Learned estimates of DFT results for possibly hypothetical materials (not calculations).

Within ML-r²SCAN+U+rVV10, CuTcO₄ (space group #82) is found to have a bulk modulus of 10 GPa. MgBiInSn6Te9 (space group P3) was studied in ML-r²SCAN, where its bulk modulus equals 30 GPa. Ga₅Zn₆ (space group #71) was studied in ML-r²SCAN, where its bulk modulus equals 69 GPa. In₂OCl₄ (space group #12) was studied in ML-r²SCAN+U+rVV10, where its bulk modulus equals 27 GPa. Ba2LaIrO6 (space group C2) was studied in ML-r²SCAN, where its bulk modulus equals 122 GPa. Within ML-r²SCAN, In₃Ni₉Pd₂Pb₃S₁₀ (space group #6) is found to have a bulk modulus of 79 GPa. Ti9O2N8 (space group I-4m2) was studied in ML-r²SCAN, where its bulk modulus equals 265 GPa. La₆CP₃F₂ (space group #229) was studied in ML-r²SCAN, where its bulk modulus equals 81 GPa. Fe₆BH₃Ru₂ (space group #6) was studied in ML-r²SCAN, where its bulk modulus equals 191 GPa. Within ML-r²SCAN, W₂FeCoB₂ (space group #31) is found to have a bulk modulus of 325 GPa. Ba2Mg2SbAsF2 (space group P4mm) was studied in ML-r²SCAN, where its bulk modulus equals 46 GPa. ordered Ag₂CdSiTe₁.₇₅Se₂S₀.₂₅ (space group #1) was studied in ML-r²SCAN+rVV10, where its bulk modulus equals 46 GPa.